compound, symmetry, case, functional, remark, result
Ti(Re) alloy at 600 K, -, -, ML-r2SCAN meta-GGA, -, grain boundary segregation free energy -0.44 eV
HfPtSn, "F-43m, No. 216", In_Sn center, ML-HSE06 hybrid DFT, further charges may be stable, (+1/0) thermodynamic transition level above the valence band edge 0.01 eV
C13H18BrClO3, P-1, -, ML-r2SCAN+rVV10, -, hole effective mass 11.8 m0
Ba6Y2Ga4Mo3O23, I41/a, -, ML-HSE06 hybrid DFT, -, estimated E_gap 1.70 eV